Estimated by a model fitted to DFT

- W5Si3(100) [I4/mcm]/RbCaF3(100) [Pm-3m] stack: estimated r2SCAN+rVV10 (remark: this method failed a lab check: work of separation) ideal work of separation 0.83 J/m²
- Al(100) [Fm-3m]/Mo2N(101) [I4_1/amd] stack: estimated r2SCAN+rVV10 ideal work of separation 4.42 J/m²
- Fddd TiGe2(111) on Fm-3m Co2FeAl(100): estimated r2SCAN+rVV10 ideal work of separation 3.58 J/m²
- ScGe(001) [Cmcm]/Hf3Ge2(111) [P4/mbm] stack: estimated r2SCAN+rVV10 ideal work of separation 2.81 J/m²